Surrogate-model predictions

Pbam Ti9Se2(010) on P-3m1 CaMg2N2(10-11) by ML-estimated r2SCAN+rVV10 (remark: this method failed a lab check: work of separation) => work of separation W_sep 1.65 J/m²
Nb(110) on NiGe(111) (MnP structure) by ML-estimated r2SCAN+rVV10 (remark: this method has passed no lab check, and failed one on pairs that react) => work of separation W_sep 3.75 J/m²
CsCl-type PrHg(100)/tetragonal Ba2SnO4(001) by ML-estimated r2SCAN+rVV10 (remark: this method failed a lab check: work of separation) => work of separation W_sep 1.24 J/m²
hexagonal Ti(10-11)/tetragonal Pd4S(100) by ML-estimated r2SCAN+rVV10 => work of separation W_sep 5.3 J/m²
Fd-3m LiGa(111) on Cmcm SrSn(010) by ML-estimated r2SCAN+rVV10 => work of separation W_sep 0.82 J/m²
Nb(110) on a ZrSiO4(101) (zircon structure) substrate by ML-estimated r2SCAN+rVV10 (remark: this method failed a lab check: a work of adhesion's change between two substrates) => work of separation W_sep 1.79 J/m²
Fm-3m TaC(100) on P4132 Mo3Al2C(100) by ML-estimated r2SCAN+rVV10 => work of separation W_sep 3.28 J/m²
P42/mnm MoO2(001) on R-3m NaTlO2(10-14) by ML-estimated r2SCAN+rVV10 (remark: this method failed a lab check: work of separation) => work of separation W_sep 2.49 J/m²